Estimated by a model fitted to DFT

Formula & Method & Remark & Result \\
\hline
Cmc21 WP2 (021) with a Fm-3m TiC (100) overlayer & ML-predicted r2SCAN+rVV10 & - & ideal work of separation (W_sep) 1.63 J/m2 \\
P-4m2 AlInAs2(112) [zincblende (110)] on P21/c As2Se3(010) & ML-predicted r2SCAN+rVV10 & - & ideal work of separation (W_sep) 0.4 J/m2 \\
P63/mmc Ta2GaC (0001) with an I4/mcm Hf2Si (101) overlayer & ML-predicted r2SCAN+rVV10 & - & ideal work of separation (W_sep) 4.14 J/m2 \\
MoN-terminated δ-MoN-structured MoN (11−20)/Be (0001) interface & ML-predicted r2SCAN+rVV10 & this method has passed no lab check, and failed one on pairs that react & separation work 3.27 J/m2 \\
Fm-3m Au (111) with a Cmcm Y3Ge4 (001) overlayer & ML-predicted r2SCAN+rVV10 & - & ideal work of separation (W_sep) 2.34 J/m2 \\
P-3m1 SrMg2As2 (0001) with a P-421m BaSe3 (101) overlayer & ML-predicted r2SCAN+rVV10 & - & ideal work of separation (W_sep) 0.63 J/m2 \\
Pm-3m Ba3SnO (100) with a P213 RhSi (100) overlayer & ML-predicted r2SCAN+rVV10 & - & ideal work of separation (W_sep) 1.78 J/m2 \\
La-terminated X1 oxyorthosilicate-structured La2SiO5 (010)/Rh (001) interface & ML-predicted r2SCAN+rVV10 & this method failed a lab check: a work of adhesion's change between two substrates & separation work 1.29 J/m2 \\
P-3m1 TiTe2(0001) on Fm-3m MgSe(100) & ML-predicted r2SCAN+rVV10 & this method failed a lab check: work of separation & ideal work of separation (W_sep) 0.27 J/m2 \\
C2/m Zn2V2O7 (110) with a P-3m1 NiTe2 (0001) overlayer & ML-predicted r2SCAN+rVV10 & this method failed a lab check: work of separation & ideal work of separation (W_sep) 0.36 J/m2 \\
Im-3m Na(110) on P4/mbm Nb3Si2(100) & ML-predicted r2SCAN+rVV10 & - & ideal work of separation (W_sep) 1.26 J/m2 \\
I4/mmm Gd2BiO2 (001) with a P4/mmm MnPt (101) overlayer & ML-predicted r2SCAN+rVV10 & - & ideal work of separation (W_sep) 2.75 J/m2 \\
I-42m Cu2CdSiTe4 (110) with a C2/m SrBi2O4 (100) overlayer & ML-predicted r2SCAN+rVV10 & - & ideal work of separation (W_sep) 0.42 J/m2 \\
Pn-3m SiC2N4 (110) with a P63/mmc NiSb (0001) overlayer & ML-predicted r2SCAN+rVV10 & this method failed a lab check: work of separation & ideal work of separation (W_sep) 0.61 J/m2 \\
ZrO2 (001) (tetragonal zirconia type)/CuZn (110) interface & ML-predicted r2SCAN+rVV10 & this method failed a lab check: a work of adhesion's change between two substrates & separation work 0.67 J/m2 \\
Pnma ZrPtGe(001) on Cmcm YSi(010) & ML-predicted r2SCAN+rVV10 & - & ideal work of separation (W_sep) 3.21 J/m2 \\